Surrogate-model predictions

formula; functional; remark; ideal work of separation (W_sep) [J/m²]
Zr2Se(110)/Nb(110) interface; estimated r2SCAN+rVV10; -; 2.99
TiSi(110)/ScB12(110) interface; estimated r2SCAN+rVV10; -; 3.68
PdCoO2(01-15)/CaAgAs(10-10) interface; estimated r2SCAN+rVV10; this method failed a lab check: work of separation; 2.49
MoN(10-10)/NiB(010) interface; estimated r2SCAN+rVV10; -; 3.1